{"formula": "EuCuBi", "sg": "P63/mmc, hexagonal", "xc": "ML-r²SCAN+rVV10", "shear modulus [GPa]": 33.8}
{"formula": "BeScAlO4", "sg": "P4122, tetragonal", "xc": "ML-r²SCAN+U", "shear modulus [GPa]": 112}